Nb4NP3 [P63/mmc] was studied in ML-DFT (PBEsol), where its estimated band gap equals 0.00 eV.
the interface of Si0.6875Ge0.21875Sn0.09375 with SiGe (Ge fraction 0.75), coherently strained to (001)-oriented Si0.0625Ge0.9375 was studied in ML-HSE06 + SOC (remark: this method failed a lab check), where its hole barrier from the first layer into the second equals -0.19 eV.
a RhHf6Sb2(10-10) slab [P-62m] was studied in ML-BEEF-vdW, on RPBE's structures, where its adsorption energy of Cl by BEEF-vdW equals -2.90 eV.
a-Ge0.03Te0.76Se0.21 was studied in ML-r2SCAN with HSE06's shift (remark: a learned potential made the glass; this method failed a lab check), where its estimated Tauc gap equals 0.58 eV.
Within ML-r2SCAN with HSE06 band edges, Fe on Ce's site in CeO2 [Fm-3m] (remark: further charges may be stable) is found to have a transition level above valence band (0/-1) of 1.45 eV.
The potassium vacancy in InLiK2P2 [Cmce] was studied in ML-HSE06 hybrid DFT (remark: further charges may be stable), where its transition level above valence band (0/-1) equals 0.10 eV.
AuPd3Ag5Na3F17 [C2/c] was studied in ML-r2SCAN meta-GGA, where its hole mass equals 7.0 m_e.
PdPt2Cu5 [I4/mmm] was studied in ML-r2SCAN meta-GGA, where its plasma frequency equals 5.86 eV.
Within ML-r2SCAN on a learned potential's paths, Sc migration by the vacancy mechanism in Sc6Ti4O17 [P2/c] (charge: 3, path: the easiest) is found to have a migration barrier of 1.84 eV.
Within ML-r2SCAN+rVV10, bilayer P2S3 (remark: this method failed a lab check) is found to have a work of separation of 0.231 J/m².
the interface of AlGaAs (Al fraction 0.1875) with Al0.75Ga0.25As0.375P0.625, coherently strained to (001)-oriented GaAs was studied in ML-HSE06 + SOC (remark: this method failed a lab check), where its hole barrier from the first layer into the second equals 0.52 eV.
a-HfYSiZrOxNy (Hf:Y:Si:Zr = 33:25:24:18, O:N = 56:44) was studied in ML-r2SCAN+rVV10 (remark: a learned potential made the glass), where its density equals 6.39 g/cm³.